- Hf3VN (Pmn2_1), neutral nitrogen vacancy (Vac_N), N-rich conditions: ML-DFT-r2SCAN ΔEf 4.21 eV
- Pt5Ti3 (Pbam), neutral platinum vacancy (VPt), Pt-rich conditions: ML-DFT-r2SCAN ΔEf 2.09 eV
- AlNa3Te3 (P2_1/c), neutral tellurium vacancy (VTe), Te-rich conditions: ML-DFT-r2SCAN ΔEf 2.73 eV
- BaSnO3 (Pnma), neutral Sn vacancy, Sn-rich: ML-DFT-r2SCAN ΔEf 10.61 eV
- Mo2Pr3N6 (I4/mmm), neutral molybdenum vacancy (VMo), Mo-rich conditions: ML-DFT-r2SCAN ΔEf 2.09 eV
- MgBe2P2O8 (P-3), neutral oxygen vacancy (VO), O-rich conditions: ML-DFT-r2SCAN ΔEf 4.95 eV
- zinc(II) selenide (ZnSe) (F-43m), neutral zinc vacancy (VZn), Zn-rich conditions: ML-DFT-r2SCAN ΔEf 3.74 eV
- Ba4BiSbO8 (Cmmm), neutral O vacancy, O-rich: ML-DFT-r2SCAN ΔEf 3.69 eV
- InSO3Cl (P2_1/c), neutral sulfur vacancy (VS), S-rich conditions: ML-r2SCAN+rVV10 ΔEf 5.06 eV
- vanadium sesquisulfide (V2S3) (P2_1/m), neutral sulfur vacancy (Vac_S), S-rich conditions: ML-DFT-r2SCAN ΔEf 2.82 eV
- CoBO3 (R-3c), neutral cobalt vacancy (VCo), Co-rich conditions: ML-DFT-r2SCAN ΔEf 7.00 eV
- BaSrNBr (R3m), neutral N vacancy, N-rich: ML-DFT-r2SCAN ΔEf 2.69 eV
- InAsO4·H2O (P-1), neutral O vacancy, O-rich: ML-DFT-r2SCAN ΔEf 2.25 eV
- PbAl5Ba5 (P-6m2), neutral barium vacancy (VBa), Ba-rich conditions: ML-DFT-r2SCAN ΔEf 1.53 eV
- inverse spinel cadmium orthostannate (P4_122), neutral tin vacancy (VSn), Sn-rich conditions: ML-DFT-r2SCAN ΔEf 10.10 eV
- L12 InNi3, neutral indium vacancy (VIn), In-rich conditions: ML-DFT-r2SCAN ΔEf 2.44 eV
- SnCaTeSe (P3m1), neutral calcium vacancy (VCa), Ca-rich conditions: ML-r2SCAN+rVV10 ΔEf 4.23 eV
- Ba11As4O5 (Cc), neutral oxygen vacancy (VO), O-rich conditions: ML-r2SCAN+rVV10 ΔEf 6.25 eV
- NiSc2 (I4/mmm), neutral scandium vacancy (VSc), Sc-rich conditions: ML-DFT-r2SCAN ΔEf 1.69 eV
- In2Au9Pd (P4/mmm), neutral palladium vacancy (VPd), Pd-rich conditions: ML-DFT-r2SCAN ΔEf 0.44 eV
- In3ScY2Se6 (C2/m), neutral scandium vacancy (VSc), Sc-rich conditions: ML-r2SCAN+rVV10 ΔEf 4.22 eV
- MnZn2O3 (Pmc2_1), neutral oxygen vacancy (VO), O-rich conditions: ML-DFT-r2SCAN ΔEf 4.22 eV
- Au2Ba5 (C2/c), neutral gold vacancy (VAu), Au-rich conditions: ML-DFT-r2SCAN ΔEf 1.73 eV
- CaCd2Sb2 (P-3m1), neutral Sb vacancy, Sb-rich: ML-DFT-r2SCAN ΔEf 2.26 eV